Estimates from a network trained on simulations (not first-principles results)

Task: estimate the ML-r2SCAN+rVV10 result for Re(0001) on V-ended VB2(0001) (aluminium diboride structure) (remark: this method failed a lab check).
Answer: work of separation 5.9 J/m²

Q: What does ML-DFT-r2SCAN give for tetragonal Cl2F4K2Pd(001) surface (space group I4/mmm) (from the bulk band edges)?
A: The ionization energy is 7.0 eV.

Q: What does ML-DFT-r2SCAN give for a film of NiCr on a-HfO2 (remark: a learned potential made the glass; this method failed a lab check)?
A: The effective work function is 4.1 eV.

Task: estimate the ML-r2SCAN+D3 result for Ge26As24Se50 glass (remark: a learned potential made the glass).
Answer: formation energy -0.1 eV/atom

Task: estimate the ML-r2SCAN+rVV10 with HSE06 band edges result for MgS(100) contacted by δ-NbN(100) (remark: this method failed a lab check).
Answer: electron barrier 0.9 eV

Task: estimate the ML-DFT-r2SCAN result for the (21-32) surface of ScV2B6 (space group P6/mmm).
Answer: adsorption energy of F by r2SCAN -1.9 eV

Task: estimate the ML-DFT-HSE06 result for Pd on Y's site in YB3O6 (space group Ibam) (remark: further charges may be stable).
Answer: transition level above valence band (+1/0) 0.4 eV

Q: What does ML-r2SCAN with HSE06's shift give for 51.7GeO2·33.3WO3·14.9Ta2O5 glass (remark: a learned potential made the glass; this method failed a lab check)?
A: The predicted Tauc gap is 4.4 eV.

Q: What does ML-DFT-r2SCAN give for a neutral oxygen vacancy (V_O) in monoclinic O4PbW (space group P2_1/c) (O-rich growth conditions)?
A: The formation energy is 4.7 eV.

Task: estimate the ML-r2SCAN+rVV10 with HSE06 band edges result for I4/mmm VNi3(112) on R-3m TlErS2(0001) (remark: this method failed a lab check; 4f levels left out).
Answer: electron barrier 1.1 eV

Task: estimate the ML-r2SCAN+rVV10 result for rhombohedral Ge2Na5(10-11) surface (space group R-3m).
Answer: surface energy 0.4 J/m2

Task: estimate the ML-r2SCAN+U result for ZnMnSiO4 (space group Cmcm) (at 300 K).
Answer: isotopically pure lattice thermal conductivity 6 W/(m K)

Q: What does ML-DFT-r2SCAN give for monoclinic Be2Cu3S5(221) surface (space group C2)?
A: The surface energy is 0.6 J/m2.

Task: estimate the ML model of a learned potential result for Si0.65Ta0.24Al0.11O1.528N0.358 glass.
Answer: density 3.7 g/cm³

Q: What does ML-DFT-r2SCAN give for a film of SrRe on a-ZrO2 (remark: a learned potential made the glass; this method failed a lab check)?
A: The effective work function is 3.5 eV.

Task: estimate the ML-r2SCAN+rVV10 with HSE06 band edges result for the BAs(111)B/NiF2(100) heterojunction.
Answer: valence offset (film less substrate) 3.5 eV